Provenance: each value below was estimated by a machine-learned model emulating the named method, and none was calculated or measured. Some random noise has been added.

We consider a S–Ta defect pair (S<sub>C</sub>–Ta<sub>Si</sub>) in 3C-SiC (F-43m, no. 216), for which the estimated HSE06 binding energy E<sub>b</sub> (neutral defects, energy cost of separating the pair) is about 0.9 eV.
Applied to the (Ag_{Si} + Mn_{Si}) complex in Si, estimated HSE06 gives the E_b for neutral defects (energy cost of separating the pair) as about 0.2 eV.
We consider one Al atom in an interstitial position added to a vacant site bordered by four Ga in substitutional positions in Ge, for which the estimated HSE06 interstitial binding energy (relative to the existing neutral cluster and a distant neutral interstitial, positive if bound) is 3.42 eV.
According to estimated HSE06, the binding energy (positive if they attract) (between neutral defects) for a nearest-neighbor Nb_Al–F_i pair in θ-aluminum(III) oxide equals 6.4 eV.
In estimated r2SCAN, the impurity-modified work of separation associated with the lead(111)/B-terminated zirconium diboride (0001) stack with a sheet density of 1.0e15 O atoms per cm² between the layers (remark: not checked against measurements) is 0.0 J m⁻².
Estimated HSE06 | N on Ge's site next to Pt on Si's site in zinc-blende SiGe (F-43m, an ordered alloy) | E_bind (neutral defects, energy released on pairing) | 2.10 eV
Estimated r2SCAN predicts the film-substrate work of separation (including relaxation, with the impurity remaining on the surface where it is more stable) for an interface holding C at 7.1 atoms per nm² between tungsten(110) and titanium carbide (001) (remark: not checked against measurements) to be 3.16 J m⁻².
Within estimated HSE06, the binding energy E$_b$ (energy released on pairing) for neutral defects for a vacancy of Sr next to Mg on Ti's site in tetragonal SrTiO3 (I4/mcm) comes to -1.1 eV.
The estimated HSE06 data give the Eb (positive means attraction) for neutral pair from neutral constituents for Te substituting for As paired with Ti substituting for Ga in CuAu-type In0.5Ga0.5As (long-range-ordered alloy) as 0.26 eV.
The estimated HSE06 data give the binding energy (separated minus paired, all defects neutral) for P occupying one S site and a single Si atom replacing W on neighbouring sites in tungsten disulfide monolayer as about 0.30 eV.
Entry for the (Ni_Zn + Bi_Zn) complex in Te1 Zn1: estimated HSE06 pair binding energy for neutral pair from neutral constituents (energy cost of separating the pair) = 0.9 eV.
For the Pd-Cl pair (Pd_i–Cl_Si) in Si, the complex binding energy (neutral defects, positive means attraction) at the estimated HSE06 level of theory is about 2.27 eV.
Modelling Be on Si's site next to interstitial Ti in 4H-SiC (P63mc) with estimated HSE06, one finds that the pairing energy (> 0 is attractive) for neutral pair from neutral constituents is 4.9 eV.
Here the work of separation for an interface holding a sheet density of 2.6e14 N atoms per cm² between gold(001) and yttrium orthosilicate (-111) (remark: this method failed a lab check: a work of adhesion's change between two substrates) is given by estimated r2SCAN+rVV10 as 0.35 J m⁻².
Modelling the complex formed by a substitutional molybdenum atom and interstitial cobalt in diamond cubic elemental silicon with estimated HSE06, one finds that the pair binding energy (neutral defects, positive = bound) is about 1.86 eV.
Here the cumulative binding energy for a dopant-vacancy complex of composition AsC2V in diamond cubic Si (Fd-3m) (remark: all defects neutral) is given by estimated HSE06 as about 2.4 eV.
The short answer is that the estimated HSE06 E_b (neutral defects, positive means attraction) for the Sr-Cd pair (Sr(Ge)–Cd(Si)) in zincblende Si0.5Ge0.5 (F-43m, an ordered alloy) is 2.1 eV.
In the case of Pd_{Mg}-H_{i} in B1 magnesia, the complex binding energy (neutral pair from neutral constituents, positive if bound) from estimated HSE06 is about 3.6 eV.
